ML-r2SCAN gives AuOF (space group #148) an enthalpy of formation of -0.61 eV atom⁻¹.
ML-r2SCANh gives TiBaTeO6 (space group #6) an enthalpy of formation of -2.45 eV atom⁻¹.
ML-r2SCAN gives Co6HfLaB4 (space group #47) an enthalpy of formation of -0.37 eV atom⁻¹.
ML-r2SCAN+rVV10 predicts that TlYThTe4 (space group P1) has an enthalpy of formation of -1.29 eV atom⁻¹.
ML-r2SCAN gives Ni4SrGe6 (space group #121) an enthalpy of formation of -0.22 eV atom⁻¹.
ML-r2SCAN gives Ba4CaLa6H28 (space group I41md) an enthalpy of formation of -0.64 eV atom⁻¹.
ML-r2SCAN predicts that Ag2Ga2Se3S (space group C2) has an enthalpy of formation of -0.56 eV atom⁻¹.
ML-r2SCAN gives ZnPd3Mn (space group #63) an enthalpy of formation of -0.51 eV atom⁻¹.